Provenance: each value below was estimated by a machine-learned model emulating the named method, and none was calculated or measured. Some random noise has been added.

In this work, the relaxed separation work for an interface holding 3.4 atoms/nm² of aluminum between Pd(111) and Si3N4(10-10) (β-silicon nitride type) (remark: not checked against measurements) at the surrogate DFT (r2SCAN) level is 3.32 J/m2.
[surrogate r2SCAN+rVV10] The relaxed interfacial work of separation for Ba(110) deposited over 11.4 atoms/nm² of boron on calcium hexaboride-type LaB6(111) (remark: this method has passed no lab check, and failed one on pairs that react) is 2.1 J/m2.
[surrogate hybrid DFT (HSE06)] The E_bind for neutral pair from neutral constituents (positive if bound) for F on Ge's site next to Pd on Ge's site in diamond-cubic Ge (Fd-3m) is about 1.7 eV.
The predicted complex binding energy for neutral pair from neutral constituents (isolated defects minus complex) for Co on La's site next to interstitial Nb in rhombohedral LaAlO3 (R-3c), using surrogate hybrid DFT (HSE06), is 7.0 eV.
With the surrogate DFT (r2SCAN) functional, the segregation energy for bismuth occupying one Si site at the buried interface of ScZn12-covered Si(111) (remark: an idealized interface) works out to -0.95 eV.
The surrogate r2SCAN+rVV10 interfacial work of separation (both surfaces relaxed, impurity retained by the one that binds it more strongly) for the Mo(110)/orthorhombic perovskite-type LaScO3(100) boundary decorated with oxygen at an areal density of 2.2 nm^-2 (remark: this method failed a lab check: a work of adhesion's change between two substrates) is 2.4 J/m2.
Density functional theory with surrogate r2SCAN+rVV10 puts the relaxed film-substrate work of separation for Ta(110) in contact with B-type pentoxide-type Nb2O5(111) across an interface containing 7.9e14 silicon atoms per square centimetre (remark: this method failed a lab check: a work of adhesion's change between two substrates) at 1.05 J/m2.
For O(i)-B(Ga) in zinc-blende GaP (F-43m), surrogate hybrid DFT (HSE06) gives the binding energy (neutral defects, energy released on pairing) as about 0.63 eV.
Applied to Bi on As's site next to interstitial W in zinc-blende GaAs (F-43m), surrogate hybrid DFT (HSE06) gives the pair binding energy for neutral pair from neutral constituents (> 0 is attractive) as 0.09 eV.
For the Mg–Na complex (Mg_Si–Na_Si) in Si, the association energy for neutral pair from neutral constituents (positive means attraction) expected from surrogate hybrid DFT (HSE06) is 1.80 eV.
What does surrogate hybrid DFT (HSE06) give for the total cluster binding energy of a dopant-vacancy complex of composition Si2Sn2V in diamond-cubic Ge (Fd3̄m, #227) (remark: all defects neutral)? 1.1 eV.
Entry for Ag(111)/rutile-type IrO2(100) with 12.7 atoms/nm² of fluorine between film and substrate (remark: not checked against measurements): surrogate DFT (r2SCAN) relaxed work of separation = 1.6 J/m2.
Within surrogate hybrid DFT (HSE06), the complex binding energy (neutral pair from neutral constituents, energy cost of separating the pair) for an interstitial zinc atom paired with an interstitial nickel atom in zinc-blende GaSb comes to 1.2 eV.
